| compound | space group | system | functional | remark | result |
|---|---|---|---|---|---|
| SrCaBN2I | R3m | - | ML-DFT (r2SCAN) | without LO-TO splitting | highest phonon wavenumber at q = 0 (without LO–TO splitting) 1825 1/cm |
| amorphous Ti0.8Hf0.2O2 on SiGe | - | - | ML-r2SCAN with hybrid band edges | a learned potential made the glass; this method failed a lab check | conduction band offset (insulator relative to the semiconductor) 0.6 eV |
| Fe(110)/MgWO4(−111) stack | - | - | ML-r2SCAN+rVV10 with HSE06 band edges | - | n-SBH 0.9 eV |
| 1L MoTe2/NiTe2 interface | - | - | ML-r2SCAN+rVV10 with HSE06 band edges | this method failed a lab check | n-SBH 0.7 eV |
| Ta3SnP2 | P6_3/mmc | - | ML-DFT (r2SCAN) | - | estimated bandgap energy 0.0 eV |
| BiTi2AlO6 | Pca21 | - | ML-r2SCAN+U+rVV10 | - | estimated bandgap energy 0.7 eV |
| Zn2MnSiO6 | P2_1 | - | ML-r2SCAN+U | - | estimated bandgap energy 1.7 eV |
| InN(11-20) on a CuInS2(110) substrate | - | - | ML-r2SCAN+rVV10 with HSE06 band edges | - | ΔEv (film relative to the substrate) -0.5 eV |
| Ac2ZrGe2O9 | P1 | Ge–Ac antisite pair, charge: 0 | ML-DFT (r2SCAN) | - | energy cost of swapping two nearby atoms 4.3 eV |
| GeFe2O4 | P1 | - | ML-r2SCAN+U | - | orientation-averaged linear expansion coefficient α(300 K) 7 ×10⁻⁶ K⁻¹ |
| Cs3LaTe3 | P2_13 | - | ML-r2SCAN+rVV10 | - | ΔHf -1.5 eV/atom |
| MgF2(100) on an As2Te3(001) substrate | - | - | ML-r2SCAN+rVV10 with HSE06 band edges | - | ΔEv (film relative to the substrate) -6.4 eV |